melt-quenched amorphous (SiO₂)₀.₈₁(La₂O₃)₀.₁₄₉(Y₂O₃)₀.₀₄₂
functional: an ML model of a learned potential
density: 3.53 g/cm³

amorphous Si17Ga13S70
functional: an ML model of a learned potential
density: 2.10 g/cm³

amorphous Ga84Al16 oxide
functional: an ML model of a learned potential
density: 4.09 g/cm³

melt-quenched amorphous (SiO₂)₀.₈₃₅(Al₂O₃)₀.₀₉₉(TiO₂)₀.₀₆₆
functional: an ML model of a learned potential
density: 2.26 g/cm³

amorphous Ga57Mg38Y5 oxide
functional: an ML model of a learned potential
density: 3.91 g/cm³

melt-quenched amorphous (SiO₂)₀.₇₀₁(MgO)₀.₂₆₈(Sc₂O₃)₀.₀₃₁
functional: an ML model of a learned potential
density: 2.45 g/cm³

a-Si–La–O–N (32.6 at.% Si, 2.1 at.% La, 59.5 at.% O and 5.9 at.% N)
functional: an ML model of a learned potential
density: 2.55 g/cm³

amorphous Ti42Si38Sc20 oxide
functional: an ML model of a learned potential
density: 3.27 g/cm³

melt-quenched amorphous Ga₉As₂₈Te₆₃
functional: an ML model of a learned potential
density: 5.40 g/cm³

melt-quenched amorphous Ga₃₃As₃₃Se₈S₂₆
functional: an ML model of a learned potential
density: 4.12 g/cm³

melt-quenched amorphous (Al₂O₃)₀.₃₃₁(Ta₂O₅)₀.₂₈₂(SiO₂)₀.₃₈₇
functional: an ML model of a learned potential
density: 4.38 g/cm³

amorphous Ge23As26Te41Se10
functional: an ML model of a learned potential
density: 5.00 g/cm³

melt-quenched amorphous (SiO₂)₀.₅₇₃(Al₂O₃)₀.₁₇(MgO)₀.₂₅₇
functional: an ML model of a learned potential
density: 2.52 g/cm³

amorphous Ge9As5Se68Ga18
functional: an ML model of a learned potential
density: 4.32 g/cm³

amorphous Ge19Ga11S62Te8
functional: an ML model of a learned potential
density: 3.01 g/cm³

melt-quenched amorphous Ge₃₂Sb₁₅Se₅₃
functional: an ML model of a learned potential
density: 4.80 g/cm³